Surrogate-model predictions for known or invented materials (not calculations):

1. Yb7Co4InGe12 [P4/m]: ML-r²SCAN ε_2^inter(3 eV) 16.0
2. orthorhombic Au2Ir5 [Pmmn]: ML-r²SCAN ε_2^inter(3 eV) 16.9
3. ScP [Fm-3m]: ML-r²SCAN ε_2^inter(3 eV) 11.5
4. ScAuFe2 [P4/mmm]: ML-r²SCAN ε_2^inter(3 eV) 12.4
5. ScRh2Zn [Fm-3m]: ML-r²SCAN ε_2^inter(3 eV) 11.2
6. Ba2InHfO6 [P4/mmm]: ML-r²SCAN ε_2^inter(3 eV) 0.161
7. triclinic Ba2YFe [P1]: ML-r²SCAN ε_2^inter(3 eV) 7.25
8. tetragonal Y2Ga24Ni3Ag9 [I4/mmm]: ML-r²SCAN ε_2^inter(3 eV) 15.1
9. rhombohedral Cr2RuZn3 [R-3m]: ML-r²SCAN ε_2^inter(3 eV) 19.1
10. Pd8BiSb2 [P-1]: ML-r²SCAN ε_2^inter(3 eV) 10.5
11. Sr6Pt [Cmcm]: ML-r²SCAN ε_2^inter(3 eV) 2.60
12. Ca2Ru3Pt [P1]: ML-r²SCAN ε_2^inter(3 eV) 14.0
13. orthorhombic ZrTaFeCuRh [Amm2]: ML-r²SCAN ε_2^inter(3 eV) 19.1
14. orthorhombic HfV12CrSe4O26 [Cmmm]: ML-r2SCAN+U ε_2^inter(3 eV) 3.19
15. Sc2Ta4AgSb2TeS2 [P4/nmm]: ML-r²SCAN ε_2^inter(3 eV) 13.4
16. monoclinic Sr4Mn9Re3Rh2 [Cm]: ML-r²SCAN ε_2^inter(3 eV) 13.7
17. Pt6ZnGe [P4/mmm]: ML-r²SCAN ε_2^inter(3 eV) 18.9
18. monoclinic DyMg3Ti [P21/m]: ML-r²SCAN ε_2^inter(3 eV) 10.5
19. tetragonal NbPd7Ge2 [I4/mmm]: ML-r²SCAN ε_2^inter(3 eV) 17.0
20. orthorhombic HoMg4Cu3Ag2Pb [Fmm2]: ML-r²SCAN ε_2^inter(3 eV) 10.3
21. orthorhombic Si4Pd3Au9 [Imma]: ML-r²SCAN ε_2^inter(3 eV) 12.4
22. hexagonal YAl2GaNi3 [P-6m2]: ML-r²SCAN ε_2^inter(3 eV) 10.3
23. AlMgIr4 [F-43m]: ML-r²SCAN ε_2^inter(3 eV) 16.2
24. hexagonal YMg2Sc2AlSi2 [P63/mcm]: ML-r²SCAN ε_2^inter(3 eV) 13.6